Estimates, from a fitted model

# ML-estimated volume per atom [Å³/atom]; ML-estimated melting point [kelvins]
Zr2Cu3 = 16.05, 1200
InRuCo2 = 13.67, 1400
MnC6RuN4O = 17.93, 790
H4C2TaSO = 12.21, 620
N7O3 [Im-3m] = 15.30, 150
NaAsH6NClO4 = 11.24, 560
C6CaH5O8 [P-1] = 10.24, 590
Pd0.96Mg0.04 = 14.95, 1800
Li3FeO3 = 9.56, 1300
BiIrF7 = 14.49, 700
Mg2Mn(AsO4)2 = 12.93, 1400
LiInAu2 = 17.14, 1100
SrCsAs = 38.4, 1200
Cd2Ti2HPSe9 = 24.0, 940
K8Gd7Si10 = 28.7, 1300
strontium hexahydroxozincate (Sr2Zn(OH)6) = 10.12, 900
Gd2Mn3Ag9P7 = 17.71, 1300
NaGeP2O7 = 11.64, 1200
H6C10Se3Cl2O2 = 13.96, 490
lithium dysprosium tungstate (LiDyW2O8) = 12.15, 1500
Cd12Ge17Y0.5B7.5O58 = 11.47, 1500
LaCoSe2O6Cl = 15.56, 1100
ReAg3F6 = 14.80, 710
RbYO2 [R-3m] = 16.94, 2100